Estimates, from a fitted model

Columns: ML-estimated work function φ [electron-volts]; ML-estimated energy of formation [eV/atom]; ML-estimated atomic volume [Å³]; ML-estimated Debye temperature [kelvins]; ML-estimated thermal conductivity [W/(cm K)]
P-3m1 ZrSe1.9S0.1, 5.31 -1.53 25 221 0.0461
Zn0.7In1.3N2, 4.53 -0.11 13.8 410 0.291
Sr0.76Nd0.24B6, 2.59 -0.43 10.4 787 0.182
MgZnSeF, 4.82 -1.94 16.5 311 0.0260
La0.39Sr0.61B6, 2.56 -0.46 10.2 844 0.346
KYbGeS4, 4.63 -1.39 25 218 0.0137
K7Se, 2.30 -0.43 63 108 0.55
TiBeO3, 5.26 -3.19 9.2 774 0.095